Compound; Symmetry; Case; Functional; Remark; Result
Ag2GeHgS2Te2; C2; Cu interstitial, under the most favorable growth conditions for the defect; ML-r2SCAN+rVV10 with HSE06 band edges; further charges may be stable; midgap formation energy 0.6 eV
Sn2S3; Pnma; interstitial H; an ML model of the study of a defect (r2SCAN+rVV10, against HSE06's band edges); further charges may be stable; energy of formation of the defect with the Fermi energy at the gap centre, in the growth limit that favours it 1.1 eV
Ca2ZrTiSi2O10; P-1; La on Ca's site, in the growth that favours it most; ML-r2SCAN with HSE06 band edges; further charges may be stable; midgap formation energy -1.2 eV
CaMg3N4Os; I41/a; Os vacancy, under the most favorable growth conditions for the defect; ML-r2SCAN with HSE06 band edges; further charges may be stable; midgap formation energy 3.3 eV
CaILuO6; P-31c; native Lu interstitial, under the most favorable growth conditions for the defect; ML-r2SCAN+rVV10 with HSE06 band edges; further charges may be stable; midgap formation energy 4.0 eV
As3Be2Ge2P; C2; N on the As site, under the most favorable growth conditions for the defect; ML-r2SCAN with HSE06 band edges; further charges may be stable; midgap formation energy 2.6 eV
La3ScO6; R-3; O on Sc's site; an ML model of the study of a defect (r2SCAN, against HSE06's band edges, with one trapped carrier's self-interaction removed); further charges may be stable; energy of formation of the defect with the Fermi energy at the gap centre, in the growth limit that favours it 2.2 eV
Gd2O5Se; Aem2; Sn on the Gd site, under the most favorable growth conditions for the defect; ML-r2SCAN+rVV10 with HSE06 band edges; further charges may be stable; midgap formation energy 1.5 eV
Be4SeTe3; P-4m2; Al on the Be site, under the most favorable growth conditions for the defect; ML-r2SCAN with HSE06 band edges; further charges may be stable; midgap formation energy 0.6 eV
Al4GeO8; C2/m; Al antisite on the Ge site, under the most favorable growth conditions for the defect; ML-r2SCAN with HSE06 band edges; further charges may be stable; midgap formation energy -0.1 eV
AgBaSb; P63/mmc; Sr on the Ag site, under the most favorable growth conditions for the defect; ML-r2SCAN+rVV10 with HSE06 band edges; further charges may be stable; midgap formation energy 1.6 eV
silicon arsenide; C2/m; N on the As site, under the most favorable growth conditions for the defect; ML-r2SCAN+rVV10 with HSE06 band edges; further charges may be stable; midgap formation energy 1.7 eV